Values estimated by a neural network for materials that may not exist.

We ran ML-r2SCAN+rVV10 on P₂Se (2L) (remark: this method failed a lab check) and found that its reversible work of separation per unit interface area is 0.308 J m⁻².
We ran ML-r²SCAN on V5Mo4Zn (P4/mmm) and found that its estimated band gap E_g is 0.00 eV.
We ran ML-r2SCAN+rVV10 with HSE06 band edges on 1L-BiOCl supported on Pt₃Sn(111) (remark: this method failed a lab check) and found that its Φ_Bn is 0.28 eV.
We ran ML-r²SCAN on the Rh₂Sn/O-terminated diamond(001) contact and found that its specific interface energy γ_i is -0.76 J m⁻².